# Properties predicted by machine learning (not first-principles results)

compound, symmetry, system, functional, remark, transition level above valence band (0/-1) [eV]
La2SnS5, "Pbam, No. 55", Sb incorporated on the Sn sublattice, ML-DD-RSH-CAM, further charges may be stable, 0.54
GaP, "F-43m, No. 216", C incorporated on the P sublattice, ML-r²SCAN with HSE06 band edges, further charges may be stable, 0.04
Na4SiHg2GeS8, "Pmn2_1, No. 31", Hg vacancy, ML-r²SCAN with HSE06 band edges, further charges may be stable, 1.00
Y3CuGeSe7, "P6_3, No. 173", As incorporated on the Se sublattice, ML-DD-RSH-CAM, further charges may be stable, 0.84
K4(S2)(CO3), "Amm2, No. 38", Nb incorporated on the K sublattice, ML-DFT-HSE06, further charges may be stable, 3.00
Ba5Ti2O9, "P321, No. 150", interstitial O, ML-DD-RSH-CAM, further charges may be stable, 3.10
ZnBeGe2N4, "I-4, No. 82", Al incorporated on the Ge sublattice, ML-r²SCAN with HSE06 band edges, further charges may be stable, 0.48
Na2Ta4O11, R-3c, Mo on Ta's site, ML-DFT-HSE06, further charges may be stable, 3.81